Approximate values: calculated results with some random noise added.

Checked the approximate HSE06 pair binding energy (positive if bound) for neutral defects for Ca_Al–Y_Al in wurtzite AlN (P6_3mc, no. 186) and got about 0.2 eV.
Approximate r2SCAN lowest site segregation energy ΔE_seg for a solid solution of aluminum in nickel at a temperature of 650 K: about -0.45 eV.
[approximate HSE06+SOC] The conduction band offset of AlAs0.25Sb0.75 with respect to In0.375Al0.625As0.25Sb0.75 for the junction between In0.375Al0.625As0.25Sb0.75 and AlAsSb (75% Sb) (substrate: Al0.0625Ga0.9375Sb(001)) is -0.10 eV.
For reference, the approximate HSE06 pair binding energy (positive if bound) for Cl_Te^{•} + V_Te^{×} + 2 e⁻ -> (Cl_Te-V_Te)′ for Cl_Te–V_Te in zinc-blende CdTe (remark: the host may rearrange around Cl_Te–v_Te(-1)) is 0.4 eV.
The value we adopt for the approximate HSE06 pair binding energy (positive if bound) for N_O^{×} + N_O^{•••} -> (N_O-N_O)^{•••} of N_O–N_O in InGaZnO4 (P2/m, no. 10, an ordered alloy) (remark: N_O–N_O(+3) may not be converged; the host may rearrange around N_O(+3); N_O(+3) may not be converged) is about 3.50 eV.
Evaluating the (-/0) CTL above the VBM for B_N–C_N in h-BN with approximate r2SCAN gives 2.65 eV.
The pair binding energy (positive if bound) for Al_Hf′ + N_O^{••••} -> (Al_Hf-N_O)^{•••} that approximate r2SCAN assigns to Al_Hf–N_O in ordered Hf0.5Zr0.5O2 (Pc, no. 7, an ordered alloy) is 2.94 eV.
As for the complex formed by Mg replacing Si and vanadium replacing Si in 4H-SiC, the pair binding energy (positive if bound) for n-type limit, EF = Ec with approximate HSE06 comes out at -1.1 eV.
For the shift in band alignment of Al0.25Ga0.75As with respect to GaAs for N in place of As at the interface of Al0.25Ga0.75As on GaAs(001) (0.78×10¹⁴ per cm²), the approximate r2SCAN value is 0.01 eV.
